Estimated by a model fitted to DFT

Formula & Symmetry & Case & Method & Remark & Result \\
\hline
HfO2 & P21/c & Lu migration by the interstitial mechanism, monoclinic, charge +1 & ML-r2SCAN & - & migration barrier 2.48 eV \\
4H-CSi & P63mc, no. 186 & Sn on the Si site adjacent to F on the C site & ML-HSE06 & - & E_bind for neutral defects (energy cost of separating the pair) 1.22 eV \\
θ-Al2O3 & C2/m, no. 12 & Al vacancy adjacent to Cu on the Al site & ML-HSE06 & - & E_bind for neutral defects (energy cost of separating the pair) 0.58 eV \\
c-Si & - & interstitial Na atom adjacent to a Sb substitutional & ML-predicted HSE06 & shallow levels aren't counted & (0/2+) CTL above the VBM 0.98 eV \\
wurtzite GaN & P63mc & Cu on Ga's site next to interstitial Na & ML-predicted HSE06 & - & E_bind for neutral defects (energy cost of separating the pair) 3.34 eV \\
tetragonal titanium oxide TiO2 & P42/mnm, no. 136 & diffusion of interstitial P, rutile, -1 charge state & ML-predicted HSE06 & - & migration barrier 1.26 eV \\
monoclinic Ga2O3 & - & interstitial H atom adjacent to an interstitial Cr atom & ML-estimated HSE06 & shallow levels aren't counted & (3+/4+) CTL above the VBM 1.01 eV \\
β-Si3N4 & P63/m & Nb on Si's site next to interstitial O & estimated HSE06 & - & E_bind for E_F = E_v + E_g/2 (energy cost of separating the pair) 2.51 eV \\
hexagonal aluminum nitride AlN & P63mc, no. 186 & diffusion of interstitial Fe, wurtzite, +3 charge state & ML-HSE06 & - & migration barrier 2.05 eV \\
2H-MoS2 & P63/mmc & As on Mo's site next to Mg on Mo's site & ML-predicted HSE06 & - & E_bind for neutral defects (energy cost of separating the pair) 0.87 eV \\
bixbyite In2O3 & - & interstitial Na atom adjacent to Ag on the In site & estimated HSE06 & - & E_bind for Ag_In^{2-} + Na_i^{+} → (Ag_In–Na_i)^{-} (energy cost of separating the pair) 1.21 eV \\
cubic zinc sulfide ZnS & F-43m, no. 216 & Zn-vacancy-assisted migration of Zn-site Si, zinc-blende, neutral & surrogate r2SCAN & - & migration barrier 2.06 eV \\
monoclinic ZrO2 & P21/c & C on Zr's site next to C on Zr's site & estimated HSE06 & - & E_bind for Fermi level at the host's own trapped hole's level (energy cost of separating the pair) 0.92 eV \\